A fitted model's guesses for known or invented materials:

Within ML-r2SCAN+rVV10, (HfO₂)₀.₅₈₅(Nb₂O₅)₀.₁₇(TeO₂)₀.₂₄₆ glass (remark: a learned potential made the glass) is found to have a dens. of 6.8 g/cm^3.

A (010)-oriented surface of Ti₂Y₂C₃ (C2/c, #15) was studied in ML-DFT (r2SCAN), where its E_vac − EF equals 3.0 eV.

Within ML-DD-r2SCANH with spin-orbit coupling, Al₇Cd₂Ga₈F₄₉ (Cmce, #64) is found to have an estimated bandgap energy of 11.0 eV.

Within ML-HSE06 with spin–orbit coupling, In0.3125Ga0.6875As/In0.0625Al0.9375As on GaAs(001) (remark: this method failed a lab check) is found to have a VBO (In₀.₃₁₂₅Ga₀.₆₈₇₅As − In₀.₀₆₂₅Al₀.₉₃₇₅As) of 0.6 eV.